Within ML-r2SCAN, Ir2Br7Cl [P21/c] is found to have a mean phonon frequency of 139 cm-1. Co4Al13TiLu [I4/mmm] was studied in ML-r2SCAN, where its transverse sound speed equals 4.09 km/s. Within ML-r2SCAN, Zn5Ag [P4/mmm] is found to have a resistivity times mean free path along best axis of 8.2 ×10⁻¹⁶ Ω m². Within ML-r2SCAN, Ga2PdRuLa2 [P-4m2] is found to have a density of 7.78 g/cm³.